Properties predicted by machine learning for materials that may not exist (not simulated directly).

| formula | space group | system | theory | remark | result |
|---|---|---|---|---|---|
| I-4 Cu2ZnSnSe4(100) on P63/mmc MoSe2(0001) | - | - | ML-r2SCAN+rVV10 with HSE06 band edges | - | valence offset (film less substrate) -0.37 eV |
| B₄KN₄ | P6̄m2 | - | ML-r2SCAN+rVV10 | - | formation energy -1.23 eV/atom |
| Ta3V2NiSb3Te6Se12 | P21/m | - | ML-r2SCAN+rVV10 | - | predicted band gap 0.00 eV |
| Cs2NaMg3Br3Cl6 | P21/m | - | ML-DFT (r2SCAN) | - | electronic permittivity by r2SCAN 2.73 |
| interface between Bi(0001) and zinc blende-type BP(110) | - | - | ML-r2SCAN+rVV10 with HSE06 band edges | - | electron barrier 1.09 eV |
| Ga2Sn2O3 | P21/m | - | ML-hybrid DFT (HSE06) | - | predicted band gap 0.00 eV |
| Au₂BaS₄Si | C222₁ | - | ML-r2SCAN+rVV10 | - | hole mass 0.50 m_e |
| melt-quenched amorphous 33SiO₂-25HfO₂-25WO₃-17TiO₂ (mol%) | - | - | ML-DFT (r2SCAN) | a learned potential made the glass | static dielectric constant 9.4 |
| barium magnesium tetrafluoride | Cmc2₁ | - | ML-DFT (r2SCAN) | without LO-TO splitting | highest zone-center phonon frequency 522 cm-1 |
| Na₃PuS₆Y₂ | C2/m | - | ML-DFT (r2SCAN) | - | predicted band gap 0.95 eV |
| a-SiO₂/a-HfO₂ heterostructure with a ternary oxide interlayer of 75 cation% Dy and 25 cation% W | - | - | ML-DFT (r2SCAN) | a learned potential made the glass; this method failed a lab check; the HfO2 is largely crystalline | threshold shift -0.265 V |
| ZnTe(110) covered by orthorhombic BaTiO₃(010) | - | - | ML-r2SCAN+rVV10 with HSE06 band edges | - | valence offset (film less substrate) -2.94 eV |
| Ca on top of InGaAs₂(001) | - | - | ML-DFT (r2SCAN) | - | interface energy -3.58 J/m² |
| KLa₂O₆Sb | C2/m | - | ML-DFT (r2SCAN) | - | static dielectric constant 13.3 |
| amorphous Fe65Co14B12Si9 | - | - | ML-DFT (r2SCAN) | a learned potential made the glass; the modulus is about 15% above a fully relaxed glass's | Young's modulus 164 GPa |
| PRu₂Zr | R3̄m | - | ML-DFT (r2SCAN) | - | formation energy -0.73 eV/atom |
| melt-quenched amorphous Ge₃₁Te₄₉Se₁₆S₄ | - | - | ML-DFT (r2SCAN) | a learned potential made the glass | static dielectric constant 19.5 |
| TiRh₃ on top of AlGaAs₂(110) | - | - | ML-r2SCAN with HSE06 band edges | this method failed a lab check | electron barrier 0.84 eV |
| Cs4NaVSnSb2S10 | Pnma | - | ML-HSEsol | - | predicted band gap 2.48 eV |
| melt-quenched amorphous 59.7Ta₂O₅-38.7ZrO₂-1.6Al₂O₃ (mol%) | - | - | ML-r2SCAN+rVV10 | a learned potential made the glass | formation energy -3.17 eV/atom |
| CaN₂SrZn | I4mm | - | ML-DFT (r2SCAN) | - | mean lattice thermal conductivity with one isotope of each element at 300 K by the Boltzmann equation in r2SCAN 6.3 W/(m K) |
| CuNb4Ir | Cmmm | (110) surface | ML-DFT (r2SCAN) | - | surface energy 2.53 J/m2 |
| Al₁₀O₁₆Zn | R3m | In_Zn | ML-r2SCAN with HSE06 band edges | further charges may be stable | transition level above valence band (0/-1) 6.08 eV |
| calcium silicon nitride | P2₁/c | Nᵢ | ML-hybrid DFT (HSE06) | further charges may be stable | transition level above valence band (0/-1) 1.73 eV |
| melt-quenched amorphous Ge₁₆Si₁₀Se₇₄ | - | - | ML-DFT (r2SCAN) | a learned potential made the glass | static dielectric constant 6.99 |
| CeCuZn | P6̄2m | - | ML-DFT (r2SCAN) | - | plasma frequency 2.75 eV |
| V3Si on diamond(111) | - | - | ML-r2SCAN with HSE06 band edges | this method failed a lab check | electron barrier 3.90 eV |
| Ni2SnPd2O8 | R-3m | - | ML-DFT (r2SCAN) | - | formation energy -0.97 eV/atom |
| melt-quenched amorphous 68.7ZrO₂-28.7HfO₂-2.6La₂O₃ (mol%) | - | - | ML-r2SCAN+rVV10 | a learned potential made the glass | density 6.66 g/cm³ |
| IrNi₂Zr₅ | I4/mcm | - | ML-DFT (r2SCAN) | - | predicted band gap 0.00 eV |
| 1L SnO contacted by NiTe₂ | - | - | ML-r2SCAN+rVV10 | - | unrelaxed work of separation 0.26 J/m² |
| Ge₀.₀₃₁₂₅Si₀.₉₆₈₇₅/Ge₀.₅₉₃₇₅Si₀.₄₀₆₂₅ on a (001) Si₀.₇₅Ge₀.₂₅ substrate | - | - | ML-HSE06 with spin–orbit coupling | this method failed a lab check | hole barrier from the first layer into the second -0.49 eV |